Estimated by a model fitted to DFT

Calculations on CoSi$_{2}$(110) covered by LaNi$_{2}$(110) with ML-estimated r2SCAN+rVV10 yield a work of separation of 3.6 J/m².
Calculations on ScVO$_{4}$(100) covered by NbRuSb(110) with ML-estimated r2SCAN+rVV10 yield a work of separation of 1.5 J/m².
Calculations on the VSi$_{2}$(11$\bar{2}$1)/Ni(001) interface with ML-estimated r2SCAN+rVV10 (remark: this method has passed no lab check, and failed one on pairs that react) yield a work of separation of 4.6 J/m².
Calculations on NaYS$_{2}$(10$\bar{1}$4) covered by YbHg(110) with ML-estimated r2SCAN+rVV10 (remark: this method failed a lab check: work of separation) yield a work of separation of 0.9 J/m².